## Ga5Ta6 (P63/mmc)
ML-DFT (r2SCAN) results
L* (CIELAB colour): 77.7